| Formula | Symmetry | Theory | Remark | Result |
|---|---|---|---|---|
| KNb₀.₇₅Ta₀.₂₅O₃/PbHfO₃, pseudomorphic on BaTiO₃(001) | - | an ML model of a dielectric-dependent hybrid + spin-orbit coupling | this method failed a lab check | valence-band edge of KTa₀.₂₅Nb₀.₇₅O₃ above that of PbHfO₃ -0.73 eV |
| BaPd(AsO₄)₂ | R-3, no. 148 | ML-r²SCAN | - | K0 64 GPa |